Estimated by a model fitted to DFT

Within ML-estimated HSE06, one Re atom in place of a host W atom paired with the S-on-Se substitution at nearest-neighbour distance in 2H-WSe2 (P63/mmc) (remark: shallow levels aren't counted) is found to have a transition level above valence band (+1/0) of 1 eV.
Within ML-estimated HSE06, an interstitial H atom in the first coordination shell of the V_O defect in α-quartz SiO2 is found to have a charge-conserving binding energy for v_O(0) + H_i(-1) → v_O–H_i(-1) of 0.18 eV.
Within ML-HSE06, the S_C-Te_Si pair in 4H-SiC (P63mc) (remark: shallow levels aren't counted) is found to have a +1/0 thermodynamic level (from VBM) of 2.67 eV.
Within ML-HSE06, the Zn_C-C_i complex in diamond (remark: shallow levels aren't counted) is found to have an energy of the 0/-1 transition above the valence band top of 3.05 eV.
A complex of the Nb_Si substitutional defect and the Sn-on-Si substitution at nearest-neighbour separation in beta-Si3N4 was studied in ML-HSE06, where its energy released by the reaction Nb_Si(0) + Sn_Si(-2) → Nb_Si–Sn_Si(-2) equals 0.82 eV.
Within ML-estimated HSE06, interstitial cobalt beside substitutional zinc on the gallium sublattice in wurtzite GaN (remark: shallow levels aren't counted) is found to have a thermodynamic +2/+1 level above the valence band of 0.53 eV.
Within surrogate HSE06, the +2 state of Te(i) in GeO2 (α-quartz) is found to have a diffusion barrier of 0.97 eV.
Within ML-predicted HSE06, an interstitial Li atom adjacent to substitutional As on the Be site in wurtzite BeO is found to have a defect-pair binding energy for As_Be(+1) + Li_i(+1) → As_Be–Li_i(+2) of -0.67 eV.